Formula  Space group  Method  Surface energy per unit area [J/m2]
NbSe4Te(20-1) surface  C2/c  ML-r²SCAN+rVV10  0.19